Estimates for ideal, clean interfaces

According to ML-predicted r2SCAN+rVV10, Fm-3m NbN(100) on P4132 Mo3Al2C(100) has a work of separation of 3.68 J/m².